Neural-network predictions for real and hypothetical materials (not simulated directly)

[ML-r2SCAN+rVV10 on a learned potential's paths] tetragonal CsMgAs (#129), interstitial As (Asᵢ) diffusion, path: the easiest: barrier height for migration = 0.64 eV
[ML-r2SCAN on a learned potential's paths] cubic Bi₃Ge₃O₁₁ (#201), migration of the O vacancy, path: the easiest: barrier height for migration = 0.89 eV